Machine-learning estimates for known or invented materials (not calculations).

ML-r2SCAN+U run on Ni2Nb6MnO18 [P1], for T = 300 K finished: isotopically pure lattice thermal conductivity = 3.9 W/(m K)
ML-r2SCAN+U run on Co2VRaPO8 [R-3], for T = 300 K finished: isotopically pure lattice thermal conductivity = 3.4 W/(m K)
ML-r2SCAN+rVV10 run on Sn2Se3S [P-6m2], for T = 300 K finished: isotopically pure lattice thermal conductivity = 7.7 W/(m K)
ML-r2SCAN+rVV10 run on Sn2Sr3 [Cc], temperature: 300 finished: mean lattice thermal conductivity with one isotope of each element at 300 K by the Boltzmann equation in r2SCAN = 0.94 W/(m K)
ML-DFT (r2SCAN) run on Ba3CeTeWO11 [P3c1] finished: mean lattice thermal conductivity with one isotope of each element at 300 K by the Boltzmann equation in r2SCAN = 1.85 W/(m K)
ML-DFT (r2SCAN) run on Pt5Pd3Ni2S10 [P212121], for T = 300 K finished: isotopically pure lattice thermal conductivity = 13.3 W/(m K)
ML-DFT (r2SCAN) run on SrErF5 [C2/c], at 300 K finished: isotopically pure lattice thermal conductivity = 2.53 W/(m K)
ML-DFT (r2SCAN) run on Y2Sr2O5 [Pnma], for T = 300 K finished: isotopically pure lattice thermal conductivity = 3.8 W/(m K)